A fitted model's guesses

Ga$_{2}$SiS$_{5}$ (space group C222$_{1}$), (011) facet
functional: ML-DFT-r2SCAN
ionisation energy: 6.51 eV

Y$_{3}$MoPr$_{7}$ (space group Cmcm), Mo_Y–Y_Mo double antisite, charge: 0
functional: ML-DFT-r2SCAN
swap energy ΔE$_{swap}$ for two nearby atoms: 1.73 eV

CoFe$_{4}$Al (space group F$\bar{4}$3m)
functional: ML-DFT-r2SCAN
plasma energy: 4.89 eV

C2/m As2Te3(100) on Fm-3m PbTe(100)
functional: ML-r2SCAN+rVV10
remark: this method failed a lab check
ideal work of separation (W$_{sep}$): 0.32 J/m^2

TiN(001) in contact with RhSi(001)
functional: ML-r2SCAN+rVV10
remark: this method failed a lab check
separation work: 1.76 J/m^2

Ti2AlN on ZnO(0001)
functional: ML-r2SCAN with HSE06 band edges
remark: this method failed a lab check
n-type Schottky barrier: -0.58 eV

La4RhPt (space group C2/c), (11-2) surface
functional: ML-DFT-PBEsol
workfunction: 2.89 eV

Cs$_{2}$U$_{3}$O$_{8}$(TiO$_{3}$)$_{2}$ (space group P$\bar{1}$)
functional: ML-DFT-r2SCAN
hole mass: 6.5 m_0